Machine-learning estimates, not calculations

formula, functional, remark, work of separation [J/m^2]
P4/mmm CoPt(001) on Fddd SrN6(001), ML-predicted r2SCAN+rVV10, this method failed a lab check: work of separation, 1.3
bcc Cr(100) on rhombohedral KErS2(0001), ML-predicted r2SCAN+rVV10, this method failed a lab check: work of separation, 0.3
cubic FeNi3(110) on rhombohedral NaNO3(10-11), ML-predicted r2SCAN+rVV10, this method failed a lab check: work of separation, 0.9
hexagonal YGa2(11-20) on cubic Cu3VS4(110), ML-predicted r2SCAN+rVV10, this method failed a lab check: work of separation, 1.7
TaN(001) (rock salt structure) with a Be(0001) overlayer, ML-predicted r2SCAN+rVV10, "this method has passed no lab check, and failed one on pairs that react", 2.6
Pm-3m ScPt3(111) on Pm-3m CoAl(110), ML-predicted r2SCAN+rVV10, -, 4.1
body-centered cubic V(110) on rhombohedral Sb2TeSe2(0001), ML-predicted r2SCAN+rVV10, this method failed a lab check: work of separation, 2.3
B2 TbZn(100) on orthorhombic Ni2Si(001), ML-predicted r2SCAN+rVV10, -, 3.8
P63/mmc Ti3AlC2(0001) on Fm-3m Co2FeSi(110), ML-predicted r2SCAN+rVV10, -, 4.7
orthorhombic CoGe2(110) on TaN(10-11) (P-6m2), ML-predicted r2SCAN+rVV10, -, 3.8
orthorhombic YCrO3(001) on cubic InAs(110), ML-predicted r2SCAN+rVV10, -, 0.8
orthorhombic SrHfO3(001) on B3 BeTe(100), ML-predicted r2SCAN+rVV10, -, 1.7
orthorhombic Ag3Sn(001) on face-centered cubic Pt(110), ML-predicted r2SCAN+rVV10, -, 3.3
hexagonal ScB2(11-20) on hexagonal Mg(0001), ML-predicted r2SCAN+rVV10, -, 2.3
tetragonal Nb3Si2(100) on tetragonal MoO2(100), ML-predicted r2SCAN+rVV10, -, 2.5
Mo2N(100) (anti-anatase structure) with a RuAl(110) overlayer, ML-predicted r2SCAN+rVV10, "this method has passed no lab check, and failed one on pairs that react", 3.8
tetragonal BaNb4O6(001) on body-centered cubic Nb(110), ML-predicted r2SCAN+rVV10, -, 2.3
rhombohedral BaSnF6(01-12) on cubic C(100), ML-predicted r2SCAN+rVV10, -, 0.5
P21/c GeS2(001) on P63/mmc CaIn2P2(0001), ML-predicted r2SCAN+rVV10, -, 0.5
Si-terminated Ti3SiC2(0001) (312 MAX structure) with a Ta(110) overlayer, ML-predicted r2SCAN+rVV10, "this method has passed no lab check, and failed one on pairs that react", 5
hexagonal V2AlC(0001) on cubic ZnTe(100), ML-predicted r2SCAN+rVV10, this method failed a lab check: work of separation, 2.2
orthorhombic HfSi2(010) on orthorhombic Cr3C2(001), ML-predicted r2SCAN+rVV10, -, 4.2
hexagonal TiSe(10-10) on tetragonal Hf5Te4(110), ML-predicted r2SCAN+rVV10, -, 0.6
cubic LaMg(100) on tetragonal AgIn5Se8(001), ML-predicted r2SCAN+rVV10, this method failed a lab check: work of separation, 3